# Learned estimates of DFT results for real and hypothetical materials

compound; space group; functional; energy separation between the two highest valence bands [eV]
Bi4GeSe7; P-3m1; ML-r2SCAN+rVV10; 0.120
Br₂Cl₂DyNbSe₄; No. 186; ML-r2SCAN+rVV10; 0.031
Cs2ZnGeSe4; I422; ML-r2SCAN+rVV10; 0.007
AsIrSe; No. 29; ML-r²SCAN; 0.011